Surrogate-model predictions

| Formula | Method | Remark | Work of separation [J/m²] |
|---|---|---|---|
| I4/mmm In(101) on I-42d SiO2(101) | ML-r2SCAN+rVV10 | this method failed a lab check: work of separation | 1.6 |
| B2 ErMg(100) covered by trigonal Ni2In3(10-10) | ML-r2SCAN+rVV10 | - | 2.9 |
| R-3m B13C2(0001) on Im-3m Na(111) | ML-r2SCAN+rVV10 | - | 1.9 |
| orthorhombic TiSi(210) covered by orthorhombic HfSi2(021) | ML-r2SCAN+rVV10 | - | 2.4 |
| trigonal SrMg2Sb2(0001) covered by rhombohedral NaBiO3(0001) | ML-r2SCAN+rVV10 | - | 1.4 |
| cubic Na2Se(111) covered by α-Ti3SiC2(0001) | ML-r2SCAN+rVV10 | this method failed a lab check: work of separation | 0.9 |
| hexagonal NbN(10-12) covered by C15 MgCu2(111) | ML-r2SCAN+rVV10 | - | 3.3 |
| Ta-terminated tungsten carbide-type TaN(10−11) with an Ag(001) overlayer | ML-r2SCAN+rVV10 | this method has passed no lab check, and failed one on pairs that react | 2.8 |
| tetragonal Co2B(110) covered by hexagonal Tm(0001) | ML-r2SCAN+rVV10 | - | 4.5 |
| bcc Cr(110) covered by CsCl-type NdCd(100) | ML-r2SCAN+rVV10 | - | 2.7 |
| monoclinic LuNbO4(010) covered by cubic SrO(100) | ML-r2SCAN+rVV10 | - | 0.7 |
| tetragonal AlGaAs2(100) [zincblende (110)] covered by tetragonal HgI2(001) | ML-r2SCAN+rVV10 | - | 0.2 |
| cubic BaMoO3(110) covered by cubic SrPd2(110) | ML-r2SCAN+rVV10 | - | 1.6 |
| cubic YH2(110) covered by hexagonal C(0001) | ML-r2SCAN+rVV10 | - | 1 |
| rhombohedral GeSb2Te4(0001) covered by monoclinic Co2Al9(101) | ML-r2SCAN+rVV10 | this method failed a lab check: work of separation | 1.1 |
| B2 HoRh(110) covered by hexagonal WC(11-20) | ML-r2SCAN+rVV10 | - | 3.7 |